# Properties predicted by machine learning for possibly hypothetical materials

Within ML-HSE06 on a learned potential's paths, strontium interstitial migration in Sr₃VSb₃ (space group Pnma, no. 62) (ion charge: 2, path: the easiest) is found to have a migration barrier Em of 0.50 eV.
Sodium vacancy hopping in Fr₂NaI₃ (space group P3̄m1, no. 164) (ion charge: 1, path: the easiest) was studied in ML-HSE06 on a learned potential's paths, where its migration barrier Em equals 0.54 eV.
Oxygen vacancy hopping in CuZrO₃ (space group Pc, no. 7) (ion charge: -2, path: the easiest) was studied in ML-HSE06 on a learned potential's paths, where its migration barrier Em equals 0.63 eV.
Iron vacancy hopping in La₃Fe₄Si₃Ge₃ (space group Im3̄m, no. 229) (path: the easiest) was studied in ML-r2SCAN on a learned potential's paths, where its migration barrier Em equals 1.37 eV.